Machine-learning estimates, not calculations

{"compound": "polar orthorhombic HfO2", "system": "substitutional cadmium on the hafnium sublattice next to an oxygen interstitial", "method": "surrogate HSE06", "remark": "shallow levels aren't counted", "thermodynamic charge transition level (0/-2) from the valence band [eV]": 1.54}
{"compound": "α-Al2O3", "system": "Be_Al substitutional defect as a nearest neighbour of Y occupying one Al site", "method": "surrogate HSE06", "remark": "shallow levels aren't counted", "ε(+1/0) referenced to the valence band edge [eV]": 1.01}
{"compound": "rutile SnO2", "system": "Sb_Sn-Li_i pair", "method": "ML-predicted HSE06", "complex binding energy, Sb_Sn(+1) + Li_i(+1) → Sb_Sn–Li_i(+2) [eV]": -0.37}
{"compound": "rutile TiO2", "space_group": "P42/mnm", "system": "1NN complex of Nb occupying one Ti site with a single Re atom replacing Ti", "method": "ML-predicted HSE06", "binding energy associated with Nb_Ti(0) + Re_Ti(0) → Nb_Ti–Re_Ti(0) [eV]": 0.15}
{"compound": "A-La2O3", "system": "Be_La substitutional defect paired with the Ag_La substitutional defect at nearest-neighbour distance", "method": "estimated HSE06", "remark": "shallow levels aren't counted", "transition level for +1/0 relative to the VBM [eV]": 1.1}
{"compound": "α-quartz SiO2", "system": "interstitial H atom directly beside an extra Cr atom between lattice sites", "method": "ML-estimated HSE06", "remark": "shallow levels aren't counted", "E(+1/0) − E_VBM [eV]": 4.64}
{"compound": "cubic Y2O3", "space_group": "Ia-3", "system": "Mg on Y's site next to Mn on Y's site", "method": "surrogate HSE06", "remark": "shallow levels aren't counted", "transition level above valence band (-1/-2) [eV]": 2.85}
{"compound": "LaAlO3", "system": "Hf interstitial [+4], rhombohedral", "method": "surrogate r2SCAN", "long-range migration barrier [eV]": 2.99}
{"compound": "rutile GeO2", "space_group": "P42/mnm", "system": "Ca on Ge's site next to Sb on Ge's site", "method": "estimated HSE06", "binding energy of the pair in charge state +1 [eV]": 0.29}
{"compound": "diamond (C)", "system": "1NN complex of interstitial Li with Al occupying one C site", "method": "ML-predicted HSE06", "remark": "shallow levels aren't counted", "transition level above valence band (+1/0) [eV]": 0.29}
{"compound": "diamond cubic Si", "space_group": "Fd-3m", "system": "nearest-neighbour configuration of the Cr interstitial and an empty Si lattice site", "method": "ML-HSE06", "remark": "shallow levels aren't counted", "energy of the 0/-1 transition above the valence band top [eV]": 0.75}
{"compound": "SiC", "space_group": "P63mc", "system": "vacancy-mediated F_C (V_C partner), q = +1, 4H", "method": "ML-r2SCAN", "migration barrier [eV]": 3.77}
{"compound": "HfZrO4", "space_group": "Pc", "system": "Mg on Hf's site next to interstitial N, an ordered alloy", "method": "ML-HSE06", "binding energy evaluated at mid-gap [eV]": 0.5}
{"compound": "zinc-blende ZnTe", "system": "nearest-neighbor pair of Ti in place of one Zn atom and substitutional Hf on the Zn sublattice", "method": "ML-HSE06", "binding energy with pair and constituents neutral [eV]": 0.2}
{"compound": "zinc-blende GaSb", "system": "Ag on the Ga sublattice as a nearest neighbour of the V_Sb defect", "method": "ML-HSE06", "Fermi-level-dependent binding energy at mid-gap [eV]": 1.25}
{"compound": "monoclinic ZrO2", "system": "Ga_Zr-V_Zr complex", "method": "surrogate HSE06", "binding energy (positive if they attract) (Ga_Zr(-1) + v_Zr(-2) → Ga_Zr–v_Zr(-3)) [eV]": 0.52}
{"compound": "InGaZnO4", "space_group": "P2/m", "system": "In on Ga's site next to Na on In's site, an ordered alloy", "method": "ML-estimated HSE06", "remark": "shallow levels aren't counted", "location of ε(-1/-2) above the valence band edge [eV]": 0.96}
{"compound": "YOF", "space_group": "R-3m", "system": "Mn in interstitial configuration in charge state +2, rhombohedral", "method": "ML-estimated r2SCAN", "migration barrier [eV]": 2.04}
{"compound": "rock-salt MgO", "system": "Cl_O-Ga_Mg complex", "method": "estimated HSE06", "neutral binding energy [eV]": 2.12}
{"compound": "cubic InP", "space_group": "F-43m", "system": "single Co interstitial immediately neighbouring a single I atom replacing P", "method": "ML-HSE06", "binding energy (positive if they attract) (Fermi level at the valence band's top) [eV]": -0.96}
{"compound": "zinc-blende SiGe", "system": "interstitial Cu next to interstitial Li, an ordered alloy", "method": "ML-predicted HSE06", "equilibrium binding energy at the conduction band's bottom [eV]": 0.73}
{"compound": "tetragonal SrTiO3", "system": "one S atom in place of a host O atom and a single Be atom replacing Sr on neighbouring sites", "method": "estimated HSE06", "remark": "shallow levels aren't counted", "transition level above valence band (+6/+4) [eV]": 1.14}
{"compound": "wurtzite GaN", "system": "Ge_Ga-Ga_i pair", "method": "surrogate HSE06", "remark": "shallow levels aren't counted", "+2/0 level relative to the VBM [eV]": 2.9}
{"compound": "β-Ga2O3", "space_group": "C2/m", "system": "Mg on the Ga sublattice in the first coordination shell of one Sc atom in place of a host Ga atom", "method": "ML-estimated HSE06", "Fermi-level-dependent binding energy at the host's own trapped hole's level [eV]": 0.11}